Surrogate-model predictions

Compound  Theory  Remark  Work of separation [J/m²]
Pm-3m Cu3Au(110) on Pm-3m TmMg(110)  estimated r²SCAN+rVV10  -  3.4
ZnF2(101) [P4_2/mnm]/LaGaO3(110) [Pnma] interface  estimated r²SCAN+rVV10  -  1.6
TiAl(110) [P4/mmm]/V6Si5(010) [Ibam] interface  estimated r²SCAN+rVV10  -  3.6
YNi2(111) [Fd-3m]/NaNO3(0001) [R-3c] interface  estimated r²SCAN+rVV10  this method failed a lab check: work of separation  4.1
MoO2(001) [P4_2/mnm]/TaO2(100) [P4_2/mnm] interface  estimated r²SCAN+rVV10  -  1.4
Fm-3m YH2(111) on Pm-3m TmAu(111)  estimated r²SCAN+rVV10  -  1.7
TiSe2(0001) [P-3m1]/Sb(0001) [R-3m] interface  estimated r²SCAN+rVV10  -  0.4
Pb2ZrTiO6(100) [I4mm] [perovskite (110)]/InP(110) [F-43m] interface  estimated r²SCAN+rVV10  -  1.2